orthorhombic Ba-Sr-Pt compound Ba3Sr2Pt (Immm) by ML-r²SCAN -> hydrostatic bulk modulus 13 GPa
SnTi3S6 (P-31c) by ML-r²SCAN -> hydrostatic bulk modulus 39 GPa